Surrogate-model predictions for possibly hypothetical materials

We ran ML-PBEsol on the Y2InHoN2(10-12) surface in P63/mmc and found that its surface formation energy is 1.3 J m-2.
When the Ba2PdMgO2(102) surface in P4/nmm is calculated with ML-r²SCAN, the surface formation energy is 0.6 J m-2.
We ran ML-r²SCAN on the Ba3Sn9Bi2(10-10) surface in P-3m1 and found that its surface formation energy is 0.4 J m-2.
We ran ML-r2SCAN+rVV10 on the CaGe2S2(01-11) surface in P-3m1 and found that its surface formation energy is 0.6 J m-2.